Compound; Space group; Method; Result
Ag6Cl5F; C2/m, No. 12; ML-DFT-r2SCAN; distance to the next conduction band 3.06 eV
Y6W2NTe3; P3m1, No. 156; ML-DFT-r2SCAN; permittivity at 633 nm (ε2) 12.3